Estimates, from a fitted model

Columns: ML-estimated incompressibility [GPa]; ML-estimated formation enthalpy [eV/atom]; ML-estimated indentation hardness [GPa]; ML-estimated Debye characteristic temperature [kelvin]; ML-estimated rigidity modulus [GPa]
In4Cr3PF24, 31.1 -2.78 3.7 310 22.0
MoLu2O6, 142 -3.10 7.5 370 59
B2CrMo2, 297 -0.44 19 670 185
CaB3, 131 -0.43 18 800 84
ErAsO4, 144 -2.72 6.6 440 62
F, 4.01 -0.22 0.52 160 3.52
Ba2SrTl2Cu2O8, 108 -1.75 4.7 320 47.2
Pt2N, 262 0.30 6.6 250 67